Machine-learning estimates, not calculations

When a Fe_Hf substitution paired with Ti replacing a Hf atom in monoclinic HfO2 [P21/c] is calculated with surrogate HSE06 (remark: shallow levels aren't counted), the +1/0 level, VBM-referenced is 0.72 eV.
We ran ML-predicted HSE06 on lanthanum substituting for zirconium beside indium on the zirconium site in monoclinic ZrO2 (remark: shallow levels aren't counted) and found that its position of the 0/-2 level above the VBM is 1.31 eV.
We ran ML-HSE06 on the first-neighbour pair formed by an interstitial Be atom and Cu at an interstitial site in alpha-Al2O3 [R-3c] (remark: shallow levels aren't counted) and found that its (+4/+3) level measured from the valence band maximum is 2.02 eV.
When As on O's site next to Ga on O's site in β-Ga2O3 [C2/m] is calculated with ML-HSE06 (remark: shallow levels aren't counted), the transition level above valence band (+2/0) is 2.77 eV.
We ran surrogate HSE06 on substitutional Ti on the B sublattice next to a Zn_B substitution in cubic BN (remark: shallow levels aren't counted) and found that its thermodynamic 0/-1 level above the valence band is 4.59 eV.
When a single F interstitial in the first coordination shell of Hf at a site normally held by Si in zinc-blende SiGe [F-43m] (an ordered alloy) is calculated with ML-predicted HSE06 (remark: shallow levels aren't counted), the +1/-1 ionization level above the VBM is 0.39 eV.
We ran surrogate HSE06 on As on C's site next to Na on C's site in C [Fd-3m] (remark: shallow levels aren't counted) and found that its position of the +1/0 level above the VBM is 0.74 eV.
We ran ML-predicted HSE06 on O occupying one As site and the I_As substitutional defect side by side in zinc-blende BAs (remark: shallow levels aren't counted) and found that its ε(+1/-1) above the valence band maximum is 1.72 eV.
When a W_In substitution next to a W_In substitution in InGaZnO4 [P2/m] (an ordered alloy) is calculated with ML-predicted HSE06 (remark: shallow levels aren't counted), the transition level above valence band (+6/+4) is 1.48 eV.
We ran ML-HSE06 on the Cd_Zn-Mn_i complex in wurtzite ZnO (remark: shallow levels aren't counted) and found that its ε(+3/+2) − E_V is 0.54 eV.
When C on N's site next to C on N's site in β-Si3N4 [P63/m] is calculated with surrogate HSE06 (remark: shallow levels aren't counted), the (-1/-2) level measured from the valence band maximum is 3.02 eV.
We ran ML-estimated HSE06 on a nearest-neighbor pair of substitutional strontium on the silicon sublattice and gallium substituting for silicon in alpha-quartz SiO2 [P3221] (remark: shallow levels aren't counted) and found that its (+2/+1) level measured from the valence band maximum is 0.14 eV.
We ran estimated HSE06 on a complex of Fe on the W site and a W_S substitution in 2H-WS2 [P63/mmc] (remark: shallow levels aren't counted) and found that its ε(0/-2) above the valence band maximum is 0.92 eV.
When the Ag_Al-Ta_Al pair in wurtzite AlN is calculated with ML-estimated HSE06 (remark: shallow levels aren't counted), the -1/-2 ionization level above the VBM is 5.31 eV.
We ran estimated HSE06 on a complex of a Ge_C substitution and a Si vacancy in 4H-SiC (remark: shallow levels aren't counted) and found that its +1/0 level relative to the VBM is 0.72 eV.
When Cl on O's site next to N on O's site in cubic Y2O3 is calculated with ML-estimated HSE06 (remark: shallow levels aren't counted), the +1/0 thermodynamic level (from VBM) is 2.21 eV.